Task: estimate the ML-HSE06 result for monoclinic Ra6Ge2PF [#14].
Answer: estimated energy band gap 0.60 eV

Task: estimate the ML-HSE06 result for Zr3AuZn3 [Imm2].
Answer: estimated energy band gap 0.00 eV

Q: What does ML-HSE06 give for hexagonal ZnVS2 [#194]?
A: The estimated energy band gap is 1.36 eV.

Task: estimate the ML model of an optimally tuned hybrid with spin-orbit coupling result for tetragonal MgAl2Se4 [#82].
Answer: estimated energy band gap 4.47 eV